ML estimates for real and hypothetical materials:

[ML-r²SCAN] KPaF6 (potassium hexafluoroprotactinate(V)) (R-3, rhombohedral): enthalpy of formation = -3.82 eV/atom
[ML-r²SCAN] Ga2Sr2Te5 (Pbca, orthorhombic): enthalpy of formation = -1.11 eV/atom